Estimated by a model fitted to DFT

Compound & Functional & Remark & Work of separation [J/m²] \\
\hline
R3̄m CaCN₂(011̄2) on a P2₁/c SrNb₂O₆(010) substrate & surrogate r²SCAN+rVV10 & - & 0.8 \\
P3̄m1 Sb₂Te(0001) on an I4/mmm Ca₄P₂O(001) substrate & surrogate r²SCAN+rVV10 & this method failed a lab check: work of separation & 0.42 \\
Fm3̄m Co₂MnSi(111) on a Cmcm Zr₃AlN(001) substrate & surrogate r²SCAN+rVV10 & - & 4.02 \\
Pm3̄m NiAl(111) on a P3̄m1 CaMg₂N₂(0001) substrate & surrogate r²SCAN+rVV10 & this method failed a lab check: work of separation & 1.82 \\
Pnma PtGe(011) on P6/mmm HfB2(10-11) & surrogate r²SCAN+rVV10 & - & 2.63 \\
Pm-3m SmRh(111) on P212121 ZnO2H2(010) & surrogate r²SCAN+rVV10 & this method failed a lab check: work of separation & 2.09 \\
P6₃/mmc LiNbO₂(0001) on a Pnma Ca₂Si(100) substrate & surrogate r²SCAN+rVV10 & - & 1.45 \\
OsB₂(210) (ruthenium diboride structure)/Ir(001) interface & surrogate r²SCAN+rVV10 & this method has passed no lab check, and failed one on pairs that react & 4.37 \\
F4̄3m YPtSb(110) on a R3̄m KLaTe₂(101̄4) substrate & surrogate r²SCAN+rVV10 & - & 0.77 \\
Im3̄m Fe(110) on a Fdd2 Sr₃As₄(010) substrate & surrogate r²SCAN+rVV10 & this method failed a lab check: work of separation & 1.55 \\
P2/c ZnWO4(010) on P-31m CdAs2O6(10-10) & surrogate r²SCAN+rVV10 & - & 0.78 \\
Fm3̄m NdS(100) on a P4/nmm LaCuOSe(101) substrate & surrogate r²SCAN+rVV10 & this method failed a lab check: work of separation & 1.09 \\